Surrogate-model predictions for real and hypothetical materials (not calculations).

formula & symmetry & method & highest thickness-shear piezoelectric coupling K² [%] \\
\hline
Cd2SnSiP4 & I-4 & ML-r2SCAN & 0.4 \\
HfTi$_2$Ni$_4$Sb$_4$ & I-42m & ML-r2SCAN & 0.4 \\
CaSe$_3$ & P-42$_1$m & ML-r2SCAN+rVV10 and r2SCAN & 3.3 \\
NaTlP$_2$S$_6$ & Fdd2 & ML-r2SCAN & 2.6 \\
Pb$_3$TiO$_5$ & P2$_1$ & ML-r2SCAN & 1.5 \\
Ag$_2$In$_2$O$_3$S & C2 & ML-r2SCAN+rVV10 and r2SCAN & 11.0 \\
BaLaH$_5$ & Pna2$_1$ & ML-r2SCAN & 3.7 \\
NaMgBe$_2$(BO$_3$)$_2$F & Cc & ML-r2SCAN & 1.7 \\
TaMnCoAl & F-43m & ML-r2SCAN & 0.6 \\
Ga4HgAs2P4 & P-4m2 & ML-r2SCAN & 0.5 \\
Ba$_2$Cd$_2$BiAsO & Pmm2 & ML-r2SCAN+rVV10 and r2SCAN & 1.0 \\
Zn$_2$PdS$_4$ & P1 & ML-r2SCAN & 2.1 \\
MgCd2CaTe4 & I-4 & ML-r2SCAN+rVV10 and r2SCAN & 4.6 \\
KSr(CO$_3$)F (potassium strontium carbonate fluoride) & P-6m2 & ML-r2SCAN & 3.7 \\
BaPd(IO$_3$)$_4$ & P1 & ML-r2SCAN & 23.9 \\
Zn2PuO4(WO3) & P21 & ML-r2SCAN & 4.5 \\
Zn$_3$Se$_2$S & Cc & ML-r2SCAN & 0.1 \\
AgInSiS$_4$ & I-4 & ML-r2SCAN+rVV10 and r2SCAN & 4.9 \\
Tl$_3$VO$_4$ (thallium(I) orthovanadate) & Imm2 & ML-r2SCAN & 7.1 \\
ZrSiTe$_4$ & Cmc2$_1$ & ML-r2SCAN+rVV10 and r2SCAN & 1.9 \\
BaSrZnAs$_2$ & Cmc2$_1$ & ML-r2SCAN+rVV10 and r2SCAN & 22.0 \\
Ac(HCO$_2$)$_3$ & R3m & ML-r2SCAN & 4.4 \\
ZnCl$_2$ (zinc chloride) & P3m1 & ML-r2SCAN+rVV10 and r2SCAN & 0.8 \\
ScY3O6 & C2 & ML-r2SCAN and HSE06 & 0.1 \\
Na$_5$CuF$_8$ & I-4 & ML-r2SCAN and HSE06 & 1.5 \\
Mg$_2$PbS$_4$ & I-42m & ML-r2SCAN & 5.5 \\
Hg5SeS4 & I-4m2 & ML-r2SCAN & 5.9 \\
Al$_3$Ge$_{10}$P$_3$ & Pmm2 & ML-r2SCAN+rVV10 and r2SCAN & 0.2 \\
Al$_3$In$_2$GaAg$_6$Se$_6$S$_6$ & C2 & ML-r2SCAN+rVV10 and r2SCAN & 5.8 \\
NdYO$_2$Se & I4mm & ML-r2SCAN & 17.0 \\
NiN$_2$O$_6$ & P321 & ML-r2SCAN+U and HSE06 & 0.5 \\
SrSnGe$_3$O$_9$ & P-6c2 & ML-r2SCAN & 0.1 \\